{"formula": "BaMgCdSb2", "sg": "Pnma", "case": "T/K = 300", "xc": "ML-DFT-r2SCAN", "frequency below which heat is carried (90%) [cm-1]": 89}
{"formula": "NaV(NO4)F", "sg": "P-1", "case": "T/K = 300", "xc": "ML-r2SCAN+U", "frequency below which heat is carried (90%) [cm-1]": 369}
{"formula": "Tl2PtF6", "sg": "P-3m1", "case": "at 300 K", "xc": "ML-DFT-r2SCAN", "frequency below which heat is carried (90%) [cm-1]": 152}
{"formula": "Tb2O3", "sg": "Pnma", "case": "T/K = 300", "xc": "ML-DFT-r2SCAN", "frequency below which heat is carried (90%) [cm-1]": 236}
{"formula": "Al4Ga3BPd4O24", "sg": "P-1", "case": "T/K = 300", "xc": "ML-DFT-r2SCAN", "frequency below which heat is carried (90%) [cm-1]": 175}
{"formula": "CaLu2O4", "sg": "Fd-3m", "case": "T/K = 300", "xc": "ML-DFT-r2SCAN", "frequency below which heat is carried (90%) [cm-1]": 113}
{"formula": "Na2TiO3", "sg": "Cmcm", "case": "at 300 K", "xc": "ML-DFT-r2SCAN", "frequency below which heat is carried (90%) [cm-1]": 473}
{"formula": "ScLa2N3", "sg": "Cc", "case": "T/K = 300", "xc": "ML-DFT-r2SCAN", "frequency below which heat is carried (90%) [cm-1]": 179}
{"formula": "K2S", "sg": "Fm-3m", "case": "T/K = 300", "xc": "ML-r2SCAN+rVV10", "frequency below which heat is carried (90%) [cm-1]": 116}
{"formula": "ordered GeSe0.2S0.8", "sg": "Cm", "case": "T/K = 300", "xc": "ML-r2SCAN+rVV10", "frequency below which heat is carried (90%) [cm-1]": 108}
{"formula": "InGaVF6", "sg": "P312", "case": "at 300 K", "xc": "ML-r2SCAN+U", "frequency below which heat is carried (90%) [cm-1]": 249}
{"formula": "Ba5InN5", "sg": "P21/c", "case": "T/K = 300", "xc": "ML-r2SCAN+rVV10", "frequency below which heat is carried (90%) [cm-1]": 149}
{"formula": "Sr4AgAuF12", "sg": "C2/m", "case": "at 300 K", "xc": "ML-DFT-r2SCAN", "frequency below which heat is carried (90%) [cm-1]": 144}
{"formula": "NaFeAlH6", "sg": "F-43m", "case": "T/K = 300", "xc": "ML-DFT-r2SCAN", "frequency below which heat is carried (90%) [cm-1]": 228}
{"formula": "ZnB2(PO4)2", "sg": "Cm", "case": "at 300 K", "xc": "ML-r2SCAN+U", "frequency below which heat is carried (90%) [cm-1]": 333}
{"formula": "BeSnAsP", "sg": "Cc", "case": "T/K = 300", "xc": "ML-DFT-r2SCAN", "frequency below which heat is carried (90%) [cm-1]": 102}
{"formula": "CrGeRuO6", "sg": "P42nm", "case": "T/K = 300", "xc": "ML-r2SCAN+U", "frequency below which heat is carried (90%) [cm-1]": 214}
{"formula": "Ra2SnTe4", "sg": "P-42m", "case": "T/K = 300", "xc": "ML-r2SCAN+rVV10", "frequency below which heat is carried (90%) [cm-1]": 58.4}
{"formula": "TbBi3Se6", "sg": "P21/m", "case": "at 300 K", "xc": "ML-r2SCAN+rVV10", "frequency below which heat is carried (90%) [cm-1]": 82}
{"formula": "CaBi2SnO6", "sg": "R3", "case": "at 300 K", "xc": "ML-DFT-r2SCAN", "frequency below which heat is carried (90%) [cm-1]": 155}
{"formula": "CaSeO3", "sg": "Pnma", "case": "at 300 K", "xc": "ML-DFT-r2SCAN", "frequency below which heat is carried (90%) [cm-1]": 178}
{"formula": "Bi2CdGeO6", "sg": "Pbcn", "case": "T/K = 300", "xc": "ML-DFT-r2SCAN", "frequency below which heat is carried (90%) [cm-1]": 336}
{"formula": "SrSi6C8", "sg": "Imm2", "case": "T/K = 300", "xc": "ML-DFT-r2SCAN", "frequency below which heat is carried (90%) [cm-1]": 425}
{"formula": "MgSiSb2", "sg": "P31", "case": "at 300 K", "xc": "ML-r2SCAN+rVV10", "frequency below which heat is carried (90%) [cm-1]": 69.7}